Machine-learning estimates for real and hypothetical materials.

Calculations on a FeAl3Si2 (001) (Pbcn) contact on BaSrTi2O6 (110) (I4mm) [perovskite (100)] with ML-r2SCAN+rVV10 with HSE06 band edges (remark: this method failed a lab check) yield an electron barrier of 0.11 eV.